Machine-learning estimates for materials that may not exist (not calculations).

CdFr$_{2}$S$_{2}$ (Ibam) | ML-r²SCAN+rVV10 | hole eff. mass 2.58 m_0
Ag$_{6}$F$_{17}$Ga$_{3}$Hg$_{3}$ (Cm) | ML-r²SCAN | hole eff. mass 4.6 m_0